Machine-learning estimates for real and hypothetical materials (not first-principles results)

| Compound | Theory | Result |
|---|---|---|
| SnS₂ (0001) (P3̄m1) covered by ZnS (110) (F4̄3m) | ML-r2SCAN+rVV10 with HSE06 band edges | band offset VBM(ZnS) − VBM(SnS₂) 0.65 eV |
| ScNbO₄ (010) (P2/c) covered by C (111) (Fd3̄m) | ML-r2SCAN+rVV10 with HSE06 band edges | band offset VBM(C) − VBM(ScNbO₄) 2.65 eV |
| Ta₂O₅ (111) (C2/c) covered by CaMg₂Bi₂ (101̄1) (P3̄m1) | ML-r2SCAN+rVV10 with HSE06 band edges | band offset VBM(CaMg₂Bi₂) − VBM(Ta₂O₅) 4.70 eV |
| IrP₃ (100) (Im3̄) covered by HfO₂ (101̄) (P2₁/c) | ML-r2SCAN+rVV10 with HSE06 band edges | band offset VBM(HfO₂) − VBM(IrP₃) -3.74 eV |
| InSe (0001) (R3m) covered by CaZrO₃ (010) (Pnma) | ML-r2SCAN+rVV10 with HSE06 band edges | band offset VBM(CaZrO₃) − VBM(InSe) -1.04 eV |
| SnO₂ (100) (P4₂/mnm) covered by SrMnO₃ (100) (Pm3̄m) | ML-r2SCAN+rVV10 with HSE06 band edges | band offset VBM(SrMnO₃) − VBM(SnO₂) 0.79 eV |
| CsICl₂ (123̄2) (R3̄m) covered by InAs (111)A (F4̄3m) | ML-r2SCAN+rVV10 with HSE06 band edges | band offset VBM(InAs) − VBM(CsICl₂) 1.60 eV |
| P-1 Ca2V2O7(100) on P-3m1 CaMg2Bi2(0001) | ML-r2SCAN+rVV10 with HSE06 band edges | band offset VBM(Ca₂V₂O₇) − VBM(CaMg₂Bi₂) -4.66 eV |
| Hf₂N₂S (0001) (P3̄m1) covered by RbBr (100) (Fm3̄m) | ML-r2SCAN+rVV10 with HSE06 band edges | band offset VBM(RbBr) − VBM(Hf₂N₂S) -1.72 eV |
| Pm-3m SrTiO3(100) on F-43m SiGe(110) | ML-r2SCAN+rVV10 with HSE06 band edges | band offset VBM(SrTiO₃) − VBM(SiGe) -2.84 eV |
| BaO₂ (001) (I4/mmm) covered by BaPdS₂ (110) (Cmcm) | ML-r2SCAN+rVV10 with HSE06 band edges | band offset VBM(BaPdS₂) − VBM(BaO₂) 1.50 eV |
| Al₂O₃ (011̄2) (R3̄c) covered by PbO (100) (Pbcm) | ML-r2SCAN+rVV10 with HSE06 band edges | band offset VBM(PbO) − VBM(Al₂O₃) 1.96 eV |